| crystal | symmetry | case | theory | remark | result |
|---|---|---|---|---|---|
| triclinic LaTmSc3ZnO10 | No. 2 | - | ML-DFT-r2SCAN | - | formation energy -3.12 eV per atom |
| P-6m2 WC(10-10) on P-3m1 SrMg2Bi2(0001) | - | - | ML-r2SCAN+rVV10 with HSE06 band edges | this method failed a lab check | electron injection barrier 0.68 eV |
| monoclinic Ta5Nb3C4 | No. 11 | - | ML-DFT-r2SCAN | - | bulk elastic modulus 254 GPa |
| P6_3/mmc Ti(0001)/P-3m1 BaMg2P2(0001) | - | - | ML-r2SCAN+rVV10 | this method failed a lab check | work of separation per unit area 1.99 J/m² |
| Rb2AgBrF8 | Immm | (103) surface | ML-r2SCAN+U | - | surface formation energy 0.17 J/m² |
| melt-quenched amorphous Ge-Se-W-As (26 at.% Se, 23 at.% W and 17 at.% As, balance Ge) | - | - | ML-r2SCAN+rVV10 | a learned potential made the glass | Young modulus 61 GPa |
| Cu(001) on MgGa2O4(001) (spinel structure) | - | - | ML-r2SCAN+rVV10 | this method failed a lab check | interface separation energy 0.93 J/m² |
| tetragonal CuBSe2 | No. 122 | Mg atom occupying a Cu lattice site | ML-DFT-HSE06 | further charges may be stable | (+/0) thermodynamic transition level above the valence band edge 2.29 eV |
| orthorhombic PrScSe3 | No. 62 | N atom occupying a Se lattice site | ML-r2SCAN with HSE06 band edges | further charges may be stable; 4f levels left out | (0/−) thermodynamic transition level above the valence band edge 0.02 eV |
| ML PtTe2 contacted by IrO2(110) | - | - | ML-r2SCAN+rVV10 | - | rigid work of separation 1.19 J/m² |
| film of ZrGe2 on AlN(000-1) | - | - | ML-DFT-r2SCAN | - | interfacial energy σ 1.79 J/m² |
| trigonal manganese copper nitride (01-11) surface | No. 164 | - | ML-DFT-r2SCAN | - | WF 4.09 eV |
| Sr3Hf on an amorphous Al2O3 substrate | - | - | ML-DFT-r2SCAN | a learned potential made the glass; this method failed a lab check | metal gate effective work function 3.28 eV |
| Ti3Lu on amorphous HfO2 with 4.5 O/nm² between them | - | - | ML-DFT-r2SCAN | a learned potential made the glass; this method failed a lab check | metal gate effective work function 3.43 eV |
| tetragonal Sr4SnTe5 | No. 139 | vacancy on the Sr sublattice, in the growth that favours it most | ML-r2SCAN+rVV10 with HSE06 band edges | further charges may be stable | defect formation energy E^f for a mid-gap Fermi level 0.35 eV |
| La4Co3 | I-43d | (211) surface | ML-DFT-r2SCAN | - | surface formation energy 0.79 J/m² |
| orthorhombic Ba2Rh5As4 | No. 69 | - | ML-DFT-r2SCAN | - | formation energy -0.80 eV per atom |
| melt-quenched amorphous W-P-Si (32 at.% P and 20 at.% Si, balance W) | - | - | ML-DFT-r2SCAN | a learned potential made the glass; the modulus is about 15% above a fully relaxed glass's | Young modulus 194 GPa |
| monoclinic K4RuTcO6 | No. 15 | - | ML-DFT-r2SCAN | without LO-TO splitting | highest phonon wavenumber at q = 0 (without LO–TO splitting) 734 cm^-1 |
| LaZn2Ga2 | I4/mmm | (301) surface | ML-DFT-r2SCAN | - | WF 3.77 eV |
| melt-quenched amorphous Zr-B-La-Si (27 at.% B, 19 at.% La and 18 at.% Si, balance Zr) | - | - | ML-DFT-r2SCAN | a learned potential made the glass; the modulus is about 15% above a fully relaxed glass's | Young modulus 86 GPa |
| monoclinic Cs3La2CeTe6 | No. 12 | - | ML-r2SCAN+rVV10 | - | shear modulus 15.4 GPa |
| tetragonal Cr2GeO5 | No. 76 | - | ML-DFT-r2SCAN | - | ε_inf 4.88 |
| cubic Hf3SiBO3 (110) surface | No. 221 | - | ML-DFT-r2SCAN | - | surface formation energy 1.29 J/m² |